{"compound": "S1 Se1 W1", "space_group": "P-3m1, trigonal", "system": "tungsten-site vacancy", "method": "ML-HSE06", "remark": "further charges may be stable", "(0/-1) acceptor level above the valence band [eV]": 0.5}
{"compound": "Rb2ZrO3", "space_group": "Pm", "system": "interstitial H", "method": "ML-DD-RSH-CAM", "remark": "further charges may be stable", "(0/-1) acceptor level above the valence band [eV]": 5.5}
{"compound": "O16 Sn7 Ti1", "space_group": "Immm, orthorhombic", "system": "substitutional aluminum impurity at the titanium site", "method": "ML-HSE06", "remark": "further charges may be stable", "(0/-1) acceptor level above the valence band [eV]": 0.6}
{"compound": "Ga1 O8 Ti2 V1", "space_group": "Pmma, orthorhombic", "system": "substitutional silicon impurity at the vanadium site", "method": "ML-HSE06", "remark": "further charges may be stable", "(0/-1) acceptor level above the valence band [eV]": 0.6}